Estimated by a model fitted to DFT

Calculations on a complex of a fluorine interstitial defect and a substitutional carbon impurity at the antimony site in gallium(III) antimonide with surrogate HSE06 hybrid DFT yield a complex binding energy for Fermi energy at the valence band edge (energy cost of separating the pair) of 0.65 eV.